Estimates for ideal, clean interfaces

crystal; functional; remark; result
NiGe(101)/TaC(100) interface; ML-predicted r2SCAN+rVV10; -; work of separation per unit area 2.58 J/m^2
PtTe2(0001)/Ba2SnO4(001) interface; ML-predicted r2SCAN+rVV10; this method failed a lab check: work of separation; work of separation per unit area 0.35 J/m^2
Pmc21 AlGaN2(100) [wurtzite (11-20)] on Fm-3m K2S(110); ML-predicted r2SCAN+rVV10; -; work of separation per unit area 0.76 J/m^2
Cr3C(001)/Sr2Sn(101) interface; ML-predicted r2SCAN+rVV10; this method failed a lab check: work of separation; work of separation per unit area 2.56 J/m^2
Ti3AlC(100)/V3B2(100) interface; ML-predicted r2SCAN+rVV10; -; work of separation per unit area 5.36 J/m^2
LaRu2(110)/Ti(10-11) interface; ML-predicted r2SCAN+rVV10; -; work of separation per unit area 4.78 J/m^2
Li(110)/ErMg(100) interface; ML-predicted r2SCAN+rVV10; -; work of separation per unit area 1.43 J/m^2
Pm-3m HoTl(100) on P63/mmc Mg(0001); ML-predicted r2SCAN+rVV10; -; work of separation per unit area 1.67 J/m^2
Pd3B(001)/SrBi2O4(100) interface; ML-predicted r2SCAN+rVV10; this method failed a lab check: work of separation; work of separation per unit area 0.72 J/m^2
Ru(0001)/Nb(110) interface; ML-predicted r2SCAN+rVV10; -; work of separation per unit area 5.46 J/m^2
Na(100)/PbS(111) interface; ML-predicted r2SCAN+rVV10; this method failed a lab check: work of separation; work of separation per unit area 0.9 J/m^2
AlAs(110)/BaAu2P4(001) interface; ML-predicted r2SCAN+rVV10; -; work of separation per unit area 1.16 J/m^2
Be(0001)/Pt2B(0001) interface; ML-predicted r2SCAN+rVV10; -; work of separation per unit area 4.03 J/m^2
TaRu(101)/Ni3P(110) interface; ML-predicted r2SCAN+rVV10; -; work of separation per unit area 3.86 J/m^2
Ta2AlC(0001)/LaGaO3(110) interface; ML-predicted r2SCAN+rVV10; this method failed a lab check: work of separation; work of separation per unit area 2.62 J/m^2
Ni(001)/Mo2N(100) stack; ML-predicted r2SCAN+rVV10; this method has passed no lab check, and failed one on pairs that react; interface separation energy 3.86 J/m^2
CoAl(110)/TaN-terminated Ta2N(−12−11) stack; ML-predicted r2SCAN+rVV10; this method has passed no lab check, and failed one on pairs that react; interface separation energy 3.93 J/m^2
PaN(100)/PrHg(110) interface; ML-predicted r2SCAN+rVV10; -; work of separation per unit area 1.6 J/m^2
F-43m AlAs(110) on P4/nmm LaSF(001); ML-predicted r2SCAN+rVV10; -; work of separation per unit area 0.51 J/m^2
Os(0001)/Ti2N(111) stack; ML-predicted r2SCAN+rVV10; this method has passed no lab check, and failed one on pairs that react; interface separation energy 4.16 J/m^2
SrTl(111)/CdP2(110) interface; ML-predicted r2SCAN+rVV10; this method failed a lab check: work of separation; work of separation per unit area 1.27 J/m^2
TbHg(111)/Ba3Nb2O8(0001) interface; ML-predicted r2SCAN+rVV10; this method failed a lab check: work of separation; work of separation per unit area 1.08 J/m^2
AlB2-type YSi2(11-20)/RbTmO2(10-14) interface; ML-predicted r2SCAN+rVV10; this method failed a lab check: work of separation; work of separation per unit area 1.04 J/m^2
TaAs(001)/HfSi(210) interface; ML-predicted r2SCAN+rVV10; -; work of separation per unit area 3.64 J/m^2
Sc3InN(110)/CuInSe2(101) interface; ML-predicted r2SCAN+rVV10; this method failed a lab check: work of separation; work of separation per unit area 2.24 J/m^2
PrPt2(100)/Pd7Se4(010) interface; ML-predicted r2SCAN+rVV10; -; work of separation per unit area 3.01 J/m^2
CuGaS2(110)/YAlO3(100) interface; ML-predicted r2SCAN+rVV10; -; work of separation per unit area 1.4 J/m^2
PdHg(111)/RuAl(110) interface; ML-predicted r2SCAN+rVV10; -; work of separation per unit area 2.92 J/m^2
Li(100)/Cr3C2(001) interface; ML-predicted r2SCAN+rVV10; -; work of separation per unit area 1.99 J/m^2
Li(100)/MgS(100) interface; ML-predicted r2SCAN+rVV10; this method failed a lab check: work of separation; work of separation per unit area 0.58 J/m^2
SrTl(100)/CaF2(110) interface; ML-predicted r2SCAN+rVV10; this method failed a lab check: work of separation; work of separation per unit area 0.54 J/m^2
TaSb2(001)/Nb5Si3(110) interface; ML-predicted r2SCAN+rVV10; -; work of separation per unit area 3.67 J/m^2